Surrogate-model predictions

Crystal; Symmetry; System; Functional; Binding energy (positive if they attract) (F_O(+1) + C_i(+4) → F_O–C_i(+5)) [eV]
HfO2; Pca21; F on O's site next to interstitial C; ML-HSE06 hybrid DFT; -0.75